Machine-learning estimates, not calculations

Re on Hf's site next to Ta on Hf's site in HfO2 (Pca21) was studied in ML-HSE, where its binding energy (positive if they attract) (Re_Hf(-4) + Ta_Hf(-4) → Re_Hf–Ta_Hf(-8)) equals -1.09 eV.